Surrogate-model predictions

- hexagonal Ti2AlC(0001)/c-BN(110) stack: ML-estimated r2SCAN+rVV10 (remark: this method failed a lab check: work of separation) interfacial work of separation 3.76 J/m^2
- rhombohedral Ni3C(10-14)/cubic YPd3(110) stack: ML-estimated r2SCAN+rVV10 interfacial work of separation 3.51 J/m^2
- YSi(010) with a Sc(0001) overlayer: ML-estimated r2SCAN+rVV10 (remark: this method has passed no lab check, and failed one on pairs that react) interfacial work of separation 2.05 J/m^2
- tetragonal ZnF2(101)/orthorhombic Si2N2O(100) stack: ML-estimated r2SCAN+rVV10 interfacial work of separation 2.71 J/m^2
- fcc Ni(100)/D0a TaNi3(001) stack: ML-estimated r2SCAN+rVV10 interfacial work of separation 4.67 J/m^2
- cubic CsPbCl3(100)/spinel ZnCr2O4(100) stack: ML-estimated r2SCAN+rVV10 interfacial work of separation 1.23 J/m^2
- bcc Li(110)/rhombohedral PtTe(0001) stack: ML-estimated r2SCAN+rVV10 interfacial work of separation 1.54 J/m^2
- P4/nmm PaAs2(001) on Fm-3m YH2(110): ML-estimated r2SCAN+rVV10 interfacial work of separation 1.39 J/m^2
- Pnma NaMgF3(101) on Fm-3m LiBr(100): ML-estimated r2SCAN+rVV10 interfacial work of separation 0.68 J/m^2
- fcc Co(111)/cubic LiCl(100) stack: ML-estimated r2SCAN+rVV10 (remark: this method failed a lab check: work of separation) interfacial work of separation 0.35 J/m^2
- orthorhombic ScSi(111)/hexagonal Tc(10-11) stack: ML-estimated r2SCAN+rVV10 interfacial work of separation 4.57 J/m^2
- cubic TiC(100)/ZrSi2-type HfGe2(001) stack: ML-estimated r2SCAN+rVV10 interfacial work of separation 2.28 J/m^2